Neural-network predictions for real and hypothetical materials (not simulated directly):

- a-Al2O3/crystalline Zr3TaN4 interface, with 7 interfacial O atoms per nm²: ML-DFT (r2SCAN) (remark: a learned potential made the glass) unrelaxed work of separation 4.22 J m⁻²
- a-HfO2/crystalline Tc3Ta interface, with 4.5 interfacial O atoms per nm²: ML-DFT (r2SCAN) (remark: a learned potential made the glass) unrelaxed work of separation 2.82 J m⁻²
- a-ZrO2/Y3Lu interface, with 7 interfacial O atoms per nm²: ML-DFT (r2SCAN) (remark: a learned potential made the glass) unrelaxed work of separation 4.41 J m⁻²
- Pb3Ga on amorphous SiO2: ML-DFT (r2SCAN) (remark: a learned potential made the glass) unrelaxed work of separation 0.04 J m⁻²
- PbSi3 on amorphous Al2O3 with 2 O/nm² between them: ML-DFT (r2SCAN) (remark: a learned potential made the glass) unrelaxed work of separation 1.54 J m⁻²
- a-HfSiO4/largely disordered La3Ru interface: ML-DFT (r2SCAN) (remark: a learned potential made the glass) unrelaxed work of separation 3.04 J m⁻²
- a-SiO2/HfMn interface: ML-DFT (r2SCAN) (remark: a learned potential made the glass) unrelaxed work of separation 2.58 J m⁻²
- a-ZrO2/Au3Nb interface: ML-DFT (r2SCAN) (remark: a learned potential made the glass) unrelaxed work of separation 0.86 J m⁻²
- PtLu on amorphous Al2O3: ML-DFT (r2SCAN) (remark: a learned potential made the glass) unrelaxed work of separation 2.40 J m⁻²
- a-HfSiO4/NiPd interface: ML-DFT (r2SCAN) (remark: a learned potential made the glass) unrelaxed work of separation 0.84 J m⁻²
- a-Al2O3/crystalline Ni3W interface: ML-DFT (r2SCAN) (remark: a learned potential made the glass) unrelaxed work of separation 2.03 J m⁻²
- a-HfO2/SrIr interface: ML-DFT (r2SCAN) (remark: a learned potential made the glass) unrelaxed work of separation 2.41 J m⁻²